Surrogate-model predictions

With ML-HSE06, we obtain for K substituting for Ga next to Sn on the Ga site in crystalline InGaZnO4, with Ga and Zn ordered in rows (remark: shallow levels aren't counted) a +1/0 level, VBM-referenced of 0.81 eV.

Calculations on La on Ga's site next to Si on Ga's site in β-Ga2O3 with ML-estimated HSE06 (remark: shallow levels aren't counted) yield a transition level above valence band (+2/+1) of 0.33 eV.

With ML-estimated HSE06, we obtain for a copper interstitial paired with a manganese interstitial in α-quartz GeO2 (remark: shallow levels aren't counted) a transition level above valence band (+2/+1) of 3.07 eV.

With ML-estimated HSE06, we obtain for a complex of Ga in place of one Zr atom and W on the Zr site in monoclinic ZrO2 (remark: shallow levels aren't counted) a ε(-2/-3) above the valence band maximum of 5.18 eV.

Calculations on Si on Al's site next to interstitial C in wurtzite AlN (P63mc) with ML-HSE06 (remark: shallow levels aren't counted) yield a transition level above valence band (+5/+3) of 0.06 eV.

With surrogate HSE06, we obtain for B on Ca's site next to interstitial Ni in alpha-CaF2 (remark: shallow levels aren't counted) a transition level above valence band (+2/+1) of 4.35 eV.

Calculations on Nb on the C site paired with Sc replacing a Si atom in 4H-SiC (P63mc) with ML-predicted HSE06 (remark: shallow levels aren't counted) yield a transition level above valence band (+2/+1) of 0.37 eV.

Calculations on Cl on Si's site next to interstitial Na in silicon with ML-HSE06 (remark: shallow levels aren't counted) yield a +1/0 level, VBM-referenced of 0.85 eV.

Calculations on a complex of zinc in place of one carbon atom and an oxygen atom at an interstitial site in C (Fd-3m) with ML-estimated HSE06 (remark: shallow levels aren't counted) yield a -1/-2 thermodynamic level (from VBM) of 3.9 eV.

Calculations on Ga substituting for O paired with Na at a Zn site in wurtzite ZnO (P63mc) with ML-HSE06 (remark: shallow levels aren't counted) yield a transition level for +3/+2 relative to the VBM of 0.7 eV.

With surrogate HSE06, we obtain for a complex of N at a site normally held by O and the F-on-O substitution at nearest-neighbour separation in rutile TiO2 (remark: shallow levels aren't counted) an energy of the +6/+5 transition above the valence band top of 1.48 eV.

With surrogate hybrid DFT (HSE06), we obtain for a complex of a vanadium interstitial and substitutional Zr on the In site in bixbyite In2O3 (Ia-3) (remark: shallow levels aren't counted) a (2+/1+) thermodynamic transition level above the valence band edge of 2.59 eV.

With ML-HSE06, we obtain for the In-on-Hf substitution adjacent to one Sr atom in place of a host Zr atom in HfZrO4 (Pc) (an ordered alloy) (remark: shallow levels aren't counted) a transition level above valence band (+2/+1) of 0.38 eV.

Calculations on Nb on Si's site next to Ta on Zr's site in zircon-type ZrSiO4 with ML-predicted HSE06 (remark: shallow levels aren't counted) yield a transition level for +1/0 relative to the VBM of 4.74 eV.

Calculations on Sb on Si's site next to interstitial H in zinc-blende SiGe (F-43m) (an ordered alloy) with ML-predicted HSE06 (remark: shallow levels aren't counted) yield a +2/0 charge-state transition energy above the VBM of 0.06 eV.

With ML-estimated HSE06, we obtain for a single Y atom replacing Ga with P on the N sublattice as its nearest neighbour in wurtzite GaN (remark: shallow levels aren't counted) a E(+1/0) − E_VBM of 0.42 eV.

With estimated HSE06, we obtain for a complex of Li in place of one Si atom and a missing O atom in sinoite (Si2N2O) (remark: shallow levels aren't counted) a +1/-1 level, VBM-referenced of 1.6 eV.

With ML-HSE06, we obtain for a silicon atom occupying a hafnium site beside iron in place of one hafnium atom in monoclinic HfO2 (remark: shallow levels aren't counted) an energy of the 0/-1 transition above the valence band top of 1.18 eV.

Calculations on a Mn_Al substitution beside hafnium in place of one aluminum atom in theta-Al2O3 (C2/m) with ML-predicted HSE06 (remark: shallow levels aren't counted) yield a thermodynamic charge transition level (+1/0) from the valence band of 2.62 eV.

Calculations on the Be interstitial next to Sc occupying one Si site in β-Si3N4 with ML-predicted HSE06 (remark: shallow levels aren't counted) yield a +1/-1 ionization level above the VBM of 4.06 eV.

With surrogate HSE06, we obtain for the Si vacancy paired with an extra, interstitial H atom in low quartz (SiO2) (remark: shallow levels aren't counted) a transition level above valence band (-1/-2) of 4.89 eV.

Calculations on vanadium in an interstitial position complexed with an arsenic antisite on the gallium site in GaAs with ML-hybrid DFT (HSE06) (remark: shallow levels aren't counted) yield a trap level Et − Ev (+1/0) of 1.12 eV.